Q: What does ML-r2SCAN+rVV10 give for amorphous Zr0.63Ta0.2Si0.09Y0.08O2.06 (remark: a learned potential made the glass)?
A: The Young's modulus is 121 GPa.

Task: estimate the ML-r2SCAN+rVV10 result for amorphous zinc zirconium aluminum oxynitride (Zr/(Zn+Zr+Al) = 0.23, Al/(Zn+Zr+Al) = 0.07, N/(N+O) = 0.11) (remark: a learned potential made the glass).
Answer: Young's modulus 105 GPa

Q: What does ML-r2SCAN+rVV10 give for amorphous scandium boron aluminum zirconium oxynitride (B/(Sc+B+Al+Zr) = 0.18, Al/(Sc+B+Al+Zr) = 0.18, Zr/(Sc+B+Al+Zr) = 0.15, N/(N+O) = 0.45) (remark: a learned potential made the glass)?
A: The Young's modulus is 138 GPa.

Task: estimate the ML-r2SCAN+rVV10 result for amorphous Y0.57Hf0.43O1.71 (remark: a learned potential made the glass).
Answer: Young's modulus 127 GPa

Task: estimate the ML-r2SCAN+rVV10 result for amorphous Si0.57Co0.43 (density 2.449 g/cm³) (remark: a learned potential made the glass).
Answer: Young's modulus 184 GPa

Task: estimate the ML-r2SCAN+rVV10 result for amorphous silicon lanthanum oxynitride (La/(Si+La) = 0.2, N/(N+O) = 0.11) (remark: a learned potential made the glass).
Answer: Young's modulus 80 GPa

Q: What does ML-r2SCAN meta-GGA give for amorphous P54Si33Ti13 (remark: a learned potential made the glass; the modulus is about 15% above a fully relaxed glass's)?
A: The Young's modulus is 83 GPa.

Q: What does ML-r2SCAN+rVV10 give for amorphous Mg53Ga29Y18 oxide (remark: a learned potential made the glass)?
A: The Young's modulus is 116 GPa.

Q: What does ML-r2SCAN meta-GGA give for amorphous Cu76La24 (remark: a learned potential made the glass; the modulus is about 15% above a fully relaxed glass's)?
A: The Young's modulus is 53 GPa.

Task: estimate the ML-r2SCAN+rVV10 result for Ga0.74Ge0.26 glass (remark: a learned potential made the glass).
Answer: Young's modulus 74 GPa

Q: What does ML-r2SCAN+rVV10 give for amorphous Si0.88Hf0.12Ox (remark: a learned potential made the glass)?
A: The Young's modulus is 69 GPa.

Task: estimate the ML-r2SCAN+rVV10 result for amorphous In35Sn25Fe22W18 oxide (remark: a learned potential made the glass).
Answer: Young's modulus 95 GPa

Task: estimate the ML-r2SCAN+rVV10 result for amorphous Mg0.35Ta0.32Sn0.21W0.12O1.93 (remark: a learned potential made the glass).
Answer: Young's modulus 101 GPa

Task: estimate the ML-r2SCAN+rVV10 result for amorphous Hf0.42Al0.2P0.21Sc0.17O1.92 (remark: a learned potential made the glass).
Answer: Young's modulus 114 GPa

Task: estimate the ML-r2SCAN+rVV10 result for amorphous hafnium indium tantalum oxynitride (In/(Hf+In+Ta) = 0.28, Ta/(Hf+In+Ta) = 0.19, N/(N+O) = 0.43) (remark: a learned potential made the glass).
Answer: Young's modulus 138 GPa

Task: estimate the ML-r2SCAN+rVV10 result for amorphous Zn0.67Sn0.33Ox (remark: a learned potential made the glass).
Answer: Young's modulus 109 GPa